Task: estimate the ML-DFT (r2SCAN) result for CoFe2Ni2 in C2/m.
Answer: imaginary part of the dielectric constant at a wavelength of 633 nm 24

Q: What does ML-DFT (r2SCAN) give for Ca2NbCu3Ga4 in P-4m2?
A: The imaginary part of the dielectric constant at a wavelength of 633 nm is 20.

Q: What does ML-r2SCAN+rVV10 give for BaCuSe2 in P4/nmm?
A: The imaginary part of the dielectric constant at a wavelength of 633 nm is 2.

Task: estimate the ML-DFT (r2SCAN) result for VWMn4 in F-43m.
Answer: imaginary part of the dielectric constant at a wavelength of 633 nm 35

Task: estimate the ML-DFT (r2SCAN) result for LaSe9Ni2 in I41/amd.
Answer: imaginary part of the dielectric constant at a wavelength of 633 nm 13

Q: What does ML-DFT (r2SCAN) give for Sc3Th2Al3 in Immm?
A: The imaginary part of the dielectric constant at a wavelength of 633 nm is 29.

Task: estimate the ML-r2SCAN+rVV10 result for Mg4In4PtRhO4 in P-3m1.
Answer: imaginary part of the dielectric constant at a wavelength of 633 nm 7

Task: estimate the ML-DFT (r2SCAN) result for La4Mg3Os in P4/mmm.
Answer: imaginary part of the dielectric constant at a wavelength of 633 nm 19

Task: estimate the ML-DFT (r2SCAN) result for RhNi6 in Cmcm.
Answer: imaginary part of the dielectric constant at a wavelength of 633 nm 26

Q: What does ML-DFT (r2SCAN) give for NaY2LaS4 in P2/m?
A: The imaginary part of the dielectric constant at a wavelength of 633 nm is 2.

Q: What does ML-DFT (r2SCAN) give for LuRu2Ga in Fm-3m?
A: The imaginary part of the dielectric constant at a wavelength of 633 nm is 9.

Q: What does ML-DFT (r2SCAN) give for Gd3Mn2C6 in P63/m?
A: The imaginary part of the dielectric constant at a wavelength of 633 nm is 13.